Machine-learning estimates, not calculations

alpha-Al2O3, iron atom occupying an aluminum lattice site complexed with interstitial oxygen | surrogate HSE | complex binding energy (> 0 is attractive) for Fermi energy at the conduction band edge: -0.55 eV
4H-SiC (No. 186), potassium atom occupying a silicon lattice site complexed with a phosphorus atom occupying a silicon lattice site | ML-estimated HSE | complex binding energy (> 0 is attractive) for K(Si) (q = +1) + P(Si) (q = +1) ⇌ (K(Si)-P(Si)) (q = +2): 0.06 eV
monoclinic HfO2 (No. 14), nitrogen atom occupying an oxygen lattice site complexed with a tin atom occupying a hafnium lattice site | surrogate HSE (remark: shallow levels aren't counted) | (-1/-3) charge transition level below the CBM: 0.7 eV
baddeleyite (ZrO2), titanium atom occupying a zirconium lattice site complexed with carbon at an interstitial site | estimated HSE | complex binding energy (> 0 is attractive) for Fermi level at the host's own trapped hole's level: 0.56 eV
alpha-quartz SiO2, selenium atom occupying an oxygen lattice site complexed with potassium at an interstitial site | ML-estimated HSE (remark: shallow levels aren't counted) | (+2/+1) charge transition level above the VBM: 0.65 eV
wurtzite AlN (P63mc), P on N's site next to Zn on Al's site | ML-HSE (remark: shallow levels aren't counted) | acceptor ionization energy (0/-1): 1.91 eV
wurtzite GaN, chlorine atom occupying a nitrogen lattice site complexed with a tantalum atom occupying a gallium lattice site | estimated HSE (remark: shallow levels aren't counted) | (+4/+2) charge transition level above the VBM: 1.57 eV
monoclinic Ga2O3, iron atom occupying a gallium lattice site complexed with a silicon atom occupying an oxygen lattice site | surrogate HSE | complex binding energy (> 0 is attractive) for Fe(Ga) (q = +1) + Si(O) (q = +5) ⇌ (Fe(Ga)-Si(O)) (q = +6): 0.37 eV
diamond-cubic Si, diffusion of interstitial tungsten, q=0 | estimated r²SCAN | migration barrier: 1.74 eV
C-type Sc2O3, fluorine atom occupying an oxygen lattice site complexed with vanadium at an interstitial site | surrogate HSE (remark: shallow levels aren't counted) | (+4/+3) charge transition level above the VBM: 2.1 eV
orthorhombic Si2N2O, diffusion of interstitial carbon, q=0 | ML-estimated r²SCAN | migration barrier: 1.98 eV
zinc-blende InP (No. 216), boron atom occupying an indium lattice site complexed with a tantalum atom occupying an indium lattice site | ML-estimated HSE | complex binding energy (> 0 is attractive) for B(In) (q = 0) + Ta(In) (q = +2) ⇌ (B(In)-Ta(In)) (q = +2): 0.01 eV
zinc-blende SiGe, bromine atom occupying a silicon lattice site complexed with a sulfur atom occupying a silicon lattice site, alloy in an ordered configuration | ML-estimated HSE (remark: shallow levels aren't counted) | acceptor ionization energy (0/-1): 1.01 eV
A-La2O3, tungsten atom occupying a lanthanum lattice site complexed with an oxygen vacancy | ML-predicted HSE | complex binding energy (> 0 is attractive) for W(La) (q = 0) + V(O) (q = 0) ⇌ (W(La)-V(O)) (q = 0): 0.74 eV